A machine-learned model estimated all of the following values to approximate the stated functional; they are not calculations or measurements. Some random noise has been added.

[surrogate r2SCAN] The segregation energy (best interface site versus semiconductor bulk, negative values favour pile-up) for an interstitial Sc atom located at the Ge(001)/Ni3Ge boundary (remark: an idealized interface) is about -3.2 eV.
For the impurity-modified work of separation for the Cr(110)/rock salt-type ZrN(110) interface with 3.4e14 Cl atoms per square centimetre (remark: not checked against measurements), the surrogate r2SCAN value is about 0.9 J/m².
When the first-neighbour pair formed by a single F atom replacing Te and Al at a site normally held by Cd in CdTe is treated with surrogate HSE06, the pairing energy (isolated neutral defects minus neutral pair, positive if bound) is about 0.96 eV.
With the surrogate r2SCAN+rVV10 functional, the relaxed separation work (lower of the values for leaving the impurity on the film or on the substrate) for Co(0001) on Y2SiO5(-111) (X2 oxyorthosilicate structure) with 2.6 atoms/nm² of H trapped beneath the film (remark: this method failed a lab check: a work of adhesion's change between two substrates) works out to about 1.0 J/m2.
In the surrogate HSE06 description of an extra H atom between lattice sites attached to the dopant-decorated vacancy Bi3V in Si (Fd-3m) (remark: all defects neutral), the binding energy of the added interstitial is 2.3 eV.
The table lists the surrogate HSE06 sequential binding energy (energy with which the preformed neutral cluster holds one further neutral interstitial) for the dopant-decorated vacancy N2V in Si (Fd-3m) after capturing the Zr_i defect as 3.3 eV.
The surrogate r2SCAN value of the segregation energy (energy change on moving the dopant from inside the semiconductor to its most stable interface site) for the B interstitial at the boundary between Si(111) and a film of Cr (bcc) (remark: an idealized interface) is -3.1 eV.
This section concerns an extra Au atom between lattice sites paired with the vanadium interstitial at nearest-neighbour distance in BeO (P63mc), whose binding energy (energy released when two neutral defects form a neutral pair) in surrogate HSE06 is about 1.9 eV.
Surrogate HSE06 predicts the pair dissociation energy (energy needed to split the neutral pair into isolated neutral defects) for Bi on the Ge sublattice and substitutional Mn on the Ge site on neighbouring sites in germanium to be about 1.6 eV.
Surrogate HSE06 predicts the trap binding energy (last interstitial only, all species neutral, positive if trapped) for the complex formed when one Co atom in an interstitial position joins a complex of one vacancy and four Te on adjoining lattice sites in Ge to be 1.7 eV.
Surrogate HSE06 puts the defect-pair binding energy for a single B interstitial and Co substituting for B in adjacent positions in the cubic BN lattice (remark: all defects neutral) at 1.8 eV.
The table lists the surrogate HSE06 defect-pair binding energy for substitutional S on the O site and Ba on the Hf sublattice side by side in polar orthorhombic HfO2 (remark: all defects neutral) as 1.0 eV.
In the surrogate r2SCAN description of one S atom in place of a host Si atom at an interface site in the TiAl3/Si(001) stack (remark: an idealized interface), the segregation energy (best interface site versus semiconductor bulk, negative values favour pile-up) is -2.0 eV.
With the surrogate r2SCAN functional, the segregation energy for interstitial Pt at the junction of Zr3Si2 and Ge(110) (remark: an idealized interface) works out to -2.9 eV.
Method: surrogate r2SCAN; property: segregation energy (dopant energy at the best interface site minus that inside the semiconductor); structure: the As-on-Si substitution at the interface of Si(110) with an overlayer of Lu (remark: an idealized interface); value: about -1.63 eV.
